{"compound": "Ba4N2HI", "space_group": "R-3m, no. 166", "method": "ML-r2SCAN with spin–orbit coupling", "conduction spin splitting coefficient α [eV Å]": 0.000}
{"compound": "C4H14Cl2N2O", "space_group": "C2/c, no. 15", "method": "ML-r2SCAN with spin–orbit coupling", "conduction spin splitting coefficient α [eV Å]": 0.000}
{"compound": "KLiSr2O3", "space_group": "P42/mnm, no. 136", "method": "ML-r2SCAN with spin–orbit coupling", "conduction spin splitting coefficient α [eV Å]": 0.000}
{"compound": "K5I2Cl3", "space_group": "C2/m", "method": "ML-r2SCAN with spin–orbit coupling", "conduction spin splitting coefficient α [eV Å]": 0.000}